Machine-learning estimates, not calculations

Dy (10-10) (P63/mmc) grown on Ni2Si (101) (Pnma)
functional: surrogate r2SCAN+rVV10
work of separation W_sep: 3.63 J m-2

W (100) (Im-3m) grown on ScPt (110) (Pm-3m)
functional: surrogate r2SCAN+rVV10
work of separation W_sep: 3.99 J m-2

Pnma Ca2Sn(001) on Pnma SnS(100)
functional: surrogate r2SCAN+rVV10
work of separation W_sep: 0.84 J m-2

Ti2GaC (0001) (P63/mmc) grown on ZnTe (110) (F-43m)
functional: surrogate r2SCAN+rVV10
remark: this method failed a lab check: work of separation
work of separation W_sep: 2.41 J m-2

MgMoN2 (0001) (P63/mmc) grown on MoSe2 (0001) (P63/mmc)
functional: surrogate r2SCAN+rVV10
work of separation W_sep: 1.12 J m-2

NdZn (100) (Pm-3m) grown on SrHfO3 (010) (Pnma)
functional: surrogate r2SCAN+rVV10
remark: this method failed a lab check: work of separation
work of separation W_sep: 1.73 J m-2

NiTe2 (0001) (P-3m1) grown on SrIn2O4 (001) (Pnma)
functional: surrogate r2SCAN+rVV10
remark: this method failed a lab check: work of separation
work of separation W_sep: 0.66 J m-2

GaF3 (01-12) (R-3c) grown on SrSb2O6 (10-11) (P-31m)
functional: surrogate r2SCAN+rVV10
work of separation W_sep: 1.13 J m-2

Pd (110) (Fm-3m) grown on CaTiO3 (100) (Pnma)
functional: surrogate r2SCAN+rVV10
remark: this method failed a lab check: work of separation
work of separation W_sep: 1.37 J m-2

NdMg2 (111) (Fd-3m) grown on CsAgO (101) (I4/m)
functional: surrogate r2SCAN+rVV10
remark: this method failed a lab check: work of separation
work of separation W_sep: 1.2 J m-2

ScRh3 (100) (Pm-3m) grown on Nb (110) (Im-3m)
functional: surrogate r2SCAN+rVV10
work of separation W_sep: 5.84 J m-2

NbN (100) (Fm-3m) grown on Zr3Ge (100) (P42/n)
functional: surrogate r2SCAN+rVV10
work of separation W_sep: 2.7 J m-2

Pnma TiSi(210) on Pm-3m ZrRu(100)
functional: surrogate r2SCAN+rVV10
work of separation W_sep: 4.05 J m-2

Cmcm YSi(111) on I4/mmm HfH2(101)
functional: surrogate r2SCAN+rVV10
work of separation W_sep: 1.91 J m-2

Ir (111) (Fm-3m) grown on Nb3Si2 (110) (P4/mbm)
functional: surrogate r2SCAN+rVV10
work of separation W_sep: 5.66 J m-2

Ba3SnO (100) (Pm-3m) grown on LaGaO3 (100) (Pnma)
functional: surrogate r2SCAN+rVV10
remark: this method failed a lab check: work of separation
work of separation W_sep: 1.41 J m-2

Mo (100) (Im-3m) grown on Na3OCl (100) (Pm-3m)
functional: surrogate r2SCAN+rVV10
remark: this method failed a lab check: work of separation
work of separation W_sep: 2.28 J m-2

TiTe2 (0001) (P-3m1) grown on Pd (110) (Fm-3m)
functional: surrogate r2SCAN+rVV10
work of separation W_sep: 1.77 J m-2

Tl (10-11) (P63/mmc) grown on PrH2 (111) (Fm-3m)
functional: surrogate r2SCAN+rVV10
work of separation W_sep: 1.05 J m-2

Fd-3m LiZn(111) on P-3m1 Co2AlSi2(01-11)
functional: surrogate r2SCAN+rVV10
work of separation W_sep: 1.92 J m-2

Ti3AlC (100) (Pm-3m) grown on Ge (110) (Fd-3m)
functional: surrogate r2SCAN+rVV10
remark: this method failed a lab check: work of separation
work of separation W_sep: 2.49 J m-2

Zn (0001)/ZrO2 (111) (baddeleyite structure) interface
functional: surrogate r2SCAN+rVV10
remark: this method failed a lab check: a work of adhesion's change between two substrates
work of separation W_sep: 0.75 J m-2

TiGe2 (111) (Fddd) grown on BaZnOS (010) (Cmcm)
functional: surrogate r2SCAN+rVV10
remark: this method failed a lab check: work of separation
work of separation W_sep: 0.5 J m-2

Ca (001)/ReB2 (10−10) (rhenium diboride type) interface
functional: surrogate r2SCAN+rVV10
remark: this method has passed no lab check, and failed one on pairs that react
work of separation W_sep: 2.9 J m-2